These calculated values have been blurred a little, so none is exact

hafnia (HfO2) in Pca21, F–La defect pair (F_O–La_Hf) by approximate HSE06 -> E_bind (F_O^{•} + La_Hf^{×} -> (F_O–La_Hf)^{•}, isolated defects minus complex) 0.22 eV